Calculated results with some random noise added

We ran approximate r2SCAN on Ga atom at an interstitial site [+3] in hexagonal La2O3 (remark: The lowest form's or the saddle's largest moves, in the smaller cell and then in HSE06, add up to over 0.8 Å, so HSE06's value is less sure) and found that its energy barrier for diffusion (excluding formation) (within the (0 0 1) plane) is 0.6 eV.
We ran approximate r2SCAN on mobile interstitial Pt with charge +2 in BeO (wurtzite) and found that its migration barrier (in all three dimensions) is 1.23 eV.
When vacancy-mediated Zn_B (V_B partner) carrying total charge -4 in BN (space group F-43m) (zinc-blende) is calculated with approximate r2SCAN (remark: The guest and the vacancy have formal charges of one sign, so they may repel, and be kept together only by the definition), the migration barrier (in all three dimensions) is 3.41 eV.
We ran approximate r2SCAN on mobile interstitial F, q = +1 in SiC (4H) and found that its migration barrier (within the (0 0 1) plane) is 1.61 eV.
We ran approximate r2SCAN on the 0 state of Si(i) in YOF (rhombohedral) (remark: In r2SCAN a form with the displaced host atom further from the guest, or the host further rearranged, lies up to 0.4 eV below the lowest compact form; In r2SCAN the search met a form with two or more host atoms on other elements' sites, 1.7 eV under the path's top) and found that its migration enthalpy (within the (0 0 1) plane) is 1.15 eV.
We ran approximate r2SCAN on P(i), q = +1 in GaSb (zinc-blende) and found that its migration barrier (in all three dimensions) is 0.99 eV.
When the As interstitial, q = -1 in ZrO2 (monoclinic) is calculated with approximate r2SCAN, the migration barrier (within the (1 0 0) plane) is 1.83 eV.
We ran approximate HSE06 on interstitial Ta diffusion in InP (space group F-43m) (zinc-blende, charge +4, unpaired electrons: 1) and found that its rate-limiting migration barrier (in all three dimensions) is 2.06 eV.
When vacancy-mediated In diffusion in HfO2 (space group P21/c) (monoclinic, on Hf's site, paired with a vacancy of Hf, charge -5) is calculated with approximate r2SCAN (remark: The guest and the vacancy have formal charges of one sign, so they may repel, and be kept together only by the definition), the migration barrier (along [0 0 1]) is 2.57 eV.
We ran approximate r2SCAN on Mo(i)^+3 in α-Al2O3 (unpaired electrons: 3) (remark: 1 of the search's elastic bands or relaxations gave no result, which could hide a lower path) and found that its migration barrier (along [0 0 1]) is 3.77 eV.